Estimates for ideal, clean interfaces

With ML-r²SCAN+rVV10, we obtain for a MgCu$_{2}$(110)/SrGd$_{2}$O$_{4}$(001) junction (remark: this method failed a lab check: work of separation) a work of separation of 1.16 J m-2.